AsPS4 (space group P-42c, No. 112) by ML-r2SCAN+rVV10 and r2SCAN => ω_LO,max 622 cm-1
TlCrW2O8 (space group P2/c, No. 13) by ML-r2SCAN+U => stiffness matrix element C33 174 GPa
melilite-type Sr2MgGe2O7 by ML-r2SCAN+rVV10 shifted to the HSE06 gap => Abbe's number 51.2
Sr3Hf2Pd4 (space group C2/m, No. 12) by ML-r²SCAN => bandwidth of hyperbolic dispersion 0.000 eV
Al3In4Cu4Ni (space group P4/mmm, No. 123) by ML-r²SCAN => DOS at E_F with SOC 0.300 per eV per atom
amorphous In62W18Ge15Si5 oxide by ML-r2SCAN with HSE06's shift (remark: a learned potential made the glass; this method failed a lab check) => refractive index at 633 nm 1.993
P42/mnm MoO2(100) on P4/nmm BaHfN2(001) by ML-r2SCAN+rVV10 with HSE06 band edges (remark: this method failed a lab check) => Schottky barrier to the valence band 0.38 eV
Sr2Sc4Al7Rh3Au (space group Pm, No. 6) by ML-r²SCAN => ω_p,max 3.77 eV
Mg3ZnNi3Hg2 (space group I4/mmm, No. 139) by ML-r²SCAN => energy change from FM to the most stable non-FM ordering -1 meV per magnetic atom
Gd2FeOs3Si4 (space group P-4m2, No. 115) by ML-r²SCAN => max. atomic moment 7.2 μB
C2H10F7N2Ta (space group C2/c) by ML-r2SCAN + SOC => valence-band spin splitting 0.00 meV
LaZn (space group Pm-3m, No. 221) by ML-r²SCAN => B/G ratio 1.92
Y3HfP3 (space group Pmma, No. 51) by ML-r2SCAN+rVV10 => perceptual lightness L* 65.0
La2O2TeGa (space group Imm2, No. 44) by ML-r²SCAN => interband ε_2 at 1 eV 2.53
zinc hydride (ZnH2) (space group Ibam, No. 72) by ML-r2SCAN+rVV10 => Young modulus 38.4 GPa
BaCuCa2Se4 (space group Cmcm, No. 63) by ML-r²SCAN => reflectance (λ = 450 nm) 18.0 %
Y2Zr3N6 (space group C2/m, No. 12), at 300 K by ML-r²SCAN => τ_median of heat-conducting phonons 7.4 ps
calcium selenide (CaSe) (space group Fm-3m, No. 225), substitutional lanthanum impurity at the calcium site, in the growth that favours it most by ML-r2SCAN+rVV10 with HSE06 band edges (remark: further charges may be stable) => formation energy in the 0 charge state with the Fermi level at the valence band maximum 0.77 eV
Ni2Au5Tl4 (space group P2/m, No. 10) by ML-r²SCAN => lowest of the three principal unscreened plasma energies 3.79 eV
Ge4Te3S (space group R3m, No. 160), at 300 K by ML-r2SCAN+rVV10 => thermal diffusivity α (lattice only) 1.26 mm²/s
C18H16N2O2 (space group P-1, No. 2) by ML-r2SCAN+rVV10 => cohesive energy E_c 5.15 eV atom⁻¹
sodium yttrium molybdate (NaYMo2O8) (space group C2, No. 5) by ML-r2SCAN shifted to the HSE06 gap => optical anisotropy Δn (589 nm) 0.076
La2SmTa3O12 (space group P21/c, No. 14) by ML-r²SCAN => lattice vibrational free energy at 1000 K -238 meV per atom
Sr7Zr(BO3)6 (space group R-3, No. 148), at 300 K by ML-r²SCAN => anharmonic phonon line width in % of frequency (heat-capacity-weighted average) 5.02